{"compound": "Mg4NaTe4I", "space_group": "No. 198", "method": "ML-r²SCAN+rVV10", "net moment [μB/atom]": 0.000}